Learned estimates of DFT results for known or invented materials (not simulated directly).

crystal, space group, case, theory, formation energy [eV]
P2O5, Pmmn, "neutral O vacancy, O-rich", ML-r2SCAN, 3.6
OSe4Zn5, #119, "neutral V(O) defect, O-rich", ML-r2SCAN, 3.8